Surrogate-model predictions

surrogate HSE06 predicts that interstitially diffusing Se [+2] in Al2O3 (space group R-3c) (corundum) has a migration barrier of 2.5 eV.
ML-predicted r2SCAN predicts that Pd_i [+1] in CaF2 (space group Fm-3m) (fluorite-type) has a migration enthalpy of 1.5 eV.